* HgGa4As4Te (space group R3m, #160): ML-r²SCAN+rVV10 (remark: without LO-TO splitting) highest Γ-point phonon frequency 275 cm⁻¹
* ZrTl2V2Ga2O11 (space group Pnma): ML-r²SCAN (remark: without LO-TO splitting) highest Γ-point phonon frequency 974 cm⁻¹
* LaMoN3 (space group P2_1/m, #11): ML-r²SCAN (remark: without LO-TO splitting) highest Γ-point phonon frequency 943 cm⁻¹
* HfPd7As2 (space group I4/mmm, #139): ML-r²SCAN (remark: without LO-TO splitting) highest Γ-point phonon frequency 230 cm⁻¹
* La2O2(O2) (space group Immm): ML-r²SCAN+rVV10 (remark: without LO-TO splitting) highest Γ-point phonon frequency 919 cm⁻¹
* Sr4Zn2BiSb2As (space group Cc, #9): ML-r²SCAN+rVV10 (remark: without LO-TO splitting) highest Γ-point phonon frequency 213 cm⁻¹
* ThTi2O6 (space group C2/c, #15): ML-r²SCAN (remark: without LO-TO splitting) highest Γ-point phonon frequency 778 cm⁻¹
* CaSr5Ta2O2N6 (space group Imm2, #44): ML-r²SCAN (remark: without LO-TO splitting) highest Γ-point phonon frequency 851 cm⁻¹
* Tl2MgSnSe4 (space group I-42m, #121): ML-r²SCAN+rVV10 (remark: without LO-TO splitting) highest Γ-point phonon frequency 299 cm⁻¹
* UO2(SeO4) (space group P-1, #2): ML-r²SCAN (remark: without LO-TO splitting) highest Γ-point phonon frequency 990 cm⁻¹
* Ba3VCrNiC6 (space group C2/m, #12): ML-r²SCAN (remark: without LO-TO splitting) highest Γ-point phonon frequency 1382 cm⁻¹
* DyOF (space group P2_1/c, #14): ML-r²SCAN (remark: without LO-TO splitting) highest Γ-point phonon frequency 604 cm⁻¹